Surrogate-model predictions

monoclinic HfO2, Ta_Hf-Li_i complex / estimated HSE06 (remark: shallow levels aren't counted) / ε(0/-1) − E_V: 5.58 eV
monoclinic ZrO2, complex of arsenic in place of one oxygen atom and gallium on the zirconium site / ML-predicted HSE06 / stabilization energy of the pair in As_O(+3) + Ga_Zr(-1) → As_O–Ga_Zr(+2): 2.62 eV
theta-Al2O3, Hf_Al-Mn_Al complex / ML-estimated HSE06 / complex binding energy, Hf_Al(-1) + Mn_Al(-1) → Hf_Al–Mn_Al(-2): 0.09 eV
4H-SiC, complex of B replacing a Si atom and In on the Si site / estimated HSE06 / binding energy in the neutral charge state: 0.79 eV
HfZrO4 (space group Pc), C_Hf substitutional defect directly beside F at a site normally held by O, an ordered alloy / ML-predicted HSE06 (remark: shallow levels aren't counted) / CBM-referenced depth of ε(+1/-1): 1.38 eV
rock-salt MgO, Cl on O's site next to Li on Mg's site / surrogate HSE06 / binding energy (Fermi level at the conduction band's bottom): 1 eV
quartz (SiO2) (space group P3221), complex of Ge occupying one Si site and P on the Si sublattice at nearest-neighbour separation / ML-estimated HSE06 / binding energy (attraction positive) for Ge_Si(0) + P_Si(-1) → Ge_Si–P_Si(-1): 1.11 eV